Estimates, from a fitted model

Table. ML-estimated hardness [GPa].
MnTiHfNbC5V: 25.1
Ga₄CdSe₇: 2.96
Ni₇Al₃Gd₂: 6.2
Cu₂BaSiS₄: 3.90
Pt0.99Pd0.072Cu0.008Se2: 1.54
Ba₃P: 0.95
LuSeClS₃: 1.79
Sn₂SrH₂ [I4/mmm, no. 139]: 2.21
Si3BO2: 11.0
CrCuNi: 2.65
Ru₀.₈₉Os₀.₀₇₂Co₀.₀₀₈Ir₀.₀₃As₂: 9.9
NiFeB₄: 15.1
HfBa₆O₈: 4.97
Hf₂.₂₅Zr₀.₇₅Al₂: 7.2
Ga4GeS4: 3.53
Si₀.₈₅Ge₀.₁₅Mo₃: 13.4
Ca₃PF₃: 4.41
Ti₃Ge: 9.0
Ce3MgC: 2.20
In₄Te₃Pb: 1.40
AgYGe: 3.95
NbN0.735P0.245: 12.1
Nb11Ge8: 8.9
Ta₀.₉₅W₀.₀₅C: 18.0
HgGa2GeS6: 3.46
Rh4.222Ga0.3Sn0.7: 3.88
TiGa₂O₅: 9.2
Pt₂ZnS₃: 4.56
AuSi₄: 6.8
Fe0.98Rh0.02: 2.69
Cr12S [R-3m]: 7.7
EuNa₃N₂: 3.13